## Au$_6$CrCs$_4$Se$_7$ (P4$_2$/nmc, #137)
ML-HSE results
estimated band-gap energy: 1.36 eV